A fitted model's guesses for known or invented materials

We ran ML-r2SCAN on tetragonal MgIr3Cr2 [P4/mmm, tetragonal] and found that its K/G is 1.83.
When Ta5V5Cu2Ni6W4 [P4/mmm] is calculated with ML-r2SCAN, the maximum Drude plasma frequency is 3.51 eV.